At the ML-r2SCAN meta-GGA level, LuCr$_{2}$Zn$_{4}$ (P$\bar{6}$2m, hexagonal) shows a plasma frequency of 2.65 eV.

According to ML-r2SCAN meta-GGA, amorphous Si$_{0.33}$Zn$_{0.26}$Al$_{0.21}$Mg$_{0.2}$O$_{0.748}$N$_{0.458}$ (remark: a learned potential made the glass) has a static relative permittivity of 9.6.

At the ML-r2SCAN+rVV10 level, ordered CsIn$_{0.5}$Ga$_{0.5}$Te$_{2}$ (C2/c, monoclinic) shows a predicted band gap of 1.47 eV.

According to ML-r2SCAN+rVV10 with HSE06 band edges, the Sn (100)–monolayer GaS interface (remark: this method failed a lab check) has an n-SBH of 0.67 eV.

According to ML-r2SCAN, from the Fermi surface, SiNiPt (C2/c) has an average plasma frequency of 4.12 eV.

At the ML-r2SCAN+rVV10 with HSE06 band edges level, Nd$_{\mathrm{Mg}}$ in Mg$_{2}$SnSe$_{4}$ (I$\bar{4}$, tetragonal) (remark: further charges may be stable; 4f levels left out) shows a donor level (1+/0) above E$_{v}$ of 2.10 eV.

At the ML-r2SCAN+rVV10 level, SbTeCl (P3m1, trigonal) shows an effective mass of electrons of 0.261 m₀.

According to ML-r2SCAN with HSE06's shift, amorphous Hf53Zn26Mn15Pd6 oxide (remark: a learned potential made the glass; this method failed a lab check) has a predicted Tauc gap of 3.82 eV.

At the ML-r2SCAN meta-GGA level, Co$_{13}$Mn$_{2}$ (P$\bar{1}$, triclinic) shows an enthalpy of formation of 0.01 eV per atom.

According to ML-r2SCAN+rVV10, F-43m GaAs(110) on P63/mmc Lu(0001) (remark: this method failed a lab check) has an interfacial work of separation of 2.54 J m⁻².

According to ML-r2SCAN meta-GGA, BaZr/HfO$_{2}$ (remark: a learned potential made the glass) has an unrelaxed W$_{sep}$ of 2.48 J m⁻².

According to ML-r2SCAN+rVV10, P63/mmc Hf(10-10) on I4/mcm Zr2Ni(110) (remark: this method failed a lab check) has an interfacial work of separation of 4.13 J m⁻².

According to ML-r2SCAN+rVV10, CsBiSnCl$_{6}$ (P312, trigonal) has an effective mass of electrons of 1.03 m₀.

At the ML-r2SCAN meta-GGA level, Sc$_{5}$W$_{4}$Ru (P4/mmm, tetragonal) shows an enthalpy of formation of 0.04 eV per atom.

At the ML-r2SCAN meta-GGA level, ordered Hg$_{0.25}$Cd$_{0.75}$Se (Pmn2$_{1}$, orthorhombic) shows a valence-band hole effective mass of 0.88 m₀.

At the ML-r2SCAN+rVV10 level, amorphous Y$_{0.45}$Al$_{0.32}$Hf$_{0.23}$O$_{0.741}$N$_{0.582}$ (remark: a learned potential made the glass) shows a formation energy of -2.69 eV per atom.

According to ML-HSE06 hybrid DFT, Ca$_{3}$Al$_{3}$N$_{5}$ (R$\bar{3}$m, rhombohedral) has a predicted band gap of 3.06 eV.

At the ML-r2SCAN meta-GGA level, La7YZr6N14 (R-3) shows a predicted band gap of 0.00 eV.

According to ML-r2SCAN meta-GGA, Mn7V7Tc14AgPd7 (Pmc21) has a B$_{0}$ of 200 GPa.

At the ML-r2SCAN meta-GGA level, nickel containing dissolved arsenic at 750 kelvin shows a free energy of solute segregation to grain boundaries of -0.62 eV.

According to ML-r2SCAN+rVV10, amorphous Mg58Si26Y16 oxynitride with 38% N (remark: a learned potential made the glass) has a formation energy of -2.36 eV per atom.

At the ML-r2SCAN+rVV10 with HSE06 band edges level, V$_{\mathrm{As}}$ in Ba$_{8}$As$_{5}$At (I$\bar{4}$, tetragonal) (remark: further charges may be stable) shows a donor level (1+/0) above E$_{v}$ of 1.54 eV.

At the ML-DD-RSH-CAM level, Zr$_{\mathrm{i}}$ in Zr$_{3}$SiO$_{8}$ (I$\bar{4}$2m, tetragonal) (remark: further charges may be stable) shows a donor level (1+/0) above E$_{v}$ of 5.68 eV.

According to ML-HSE06 + SOC, a Hg$_{0.25}$Zn$_{0.625}$Mg$_{0.125}$Se/MgTe heterostructure (substrate: GaSb(001)) (remark: this method failed a lab check) has an E$_{v}$(Hg$_{0.25}$Zn$_{0.625}$Mg$_{0.125}$Se) - E$_{v}$(MgTe) of 0.01 eV.